Surrogate-model predictions

{"compound": "LuMg (110) [Pm-3m]/BaBiO3 (10-1) [C2/m] interface", "method": "ML-predicted r²SCAN+rVV10", "remark": "this method failed a lab check: work of separation", "ideal work of separation [J/m2]": 4.7}
{"compound": "Im-3m W(110) on P4/mmm MnPt(001)", "method": "ML-predicted r²SCAN+rVV10", "ideal work of separation [J/m2]": 4.7}
{"compound": "Ta2C (01-11) [P-3m1]/Pt3Si (10-1) [C2/m] interface", "method": "ML-predicted r²SCAN+rVV10", "ideal work of separation [J/m2]": 3.7}
{"compound": "CuTe (001) [Pmmn]/Li2ZrF6 (10-11) [P-31m] interface", "method": "ML-predicted r²SCAN+rVV10", "remark": "this method failed a lab check: work of separation", "ideal work of separation [J/m2]": 0.2}
{"compound": "ZrS (001) [P4/nmm]/MoB (001) [I41/amd] interface", "method": "ML-predicted r²SCAN+rVV10", "ideal work of separation [J/m2]": 2.1}
{"compound": "Pnma PdGe(011) on P4/mmm NbIr(101)", "method": "ML-predicted r²SCAN+rVV10", "ideal work of separation [J/m2]": 2.9}
{"compound": "NbPd3 (112) [I4/mmm]/K2SiF6 (111) [Fm-3m] interface", "method": "ML-predicted r²SCAN+rVV10", "remark": "this method failed a lab check: work of separation", "ideal work of separation [J/m2]": 0.4}
{"compound": "Mo2GaC (0001) [P63/mmc]/K2O (111) [Fm-3m] interface", "method": "ML-predicted r²SCAN+rVV10", "remark": "this method failed a lab check: work of separation", "ideal work of separation [J/m2]": 0.6}
{"compound": "ZrB12 (110) [Fm-3m]/ZnS (110) [F-43m] interface", "method": "ML-predicted r²SCAN+rVV10", "remark": "this method failed a lab check: work of separation", "ideal work of separation [J/m2]": 1.7}
{"compound": "P63/mmc Mg(0001) on P-6m2 LiPd(10-10)", "method": "ML-predicted r²SCAN+rVV10", "ideal work of separation [J/m2]": 2.8}
{"compound": "ZrNi3 (10-10) [P63/mmc]/Ag2BaGeS4 (100) [I-42m] interface", "method": "ML-predicted r²SCAN+rVV10", "remark": "this method failed a lab check: work of separation", "ideal work of separation [J/m2]": 2}
{"compound": "Pm-3n V3Si(100) on Fm-3m Li2S(111)", "method": "ML-predicted r²SCAN+rVV10", "remark": "this method failed a lab check: work of separation", "ideal work of separation [J/m2]": 1}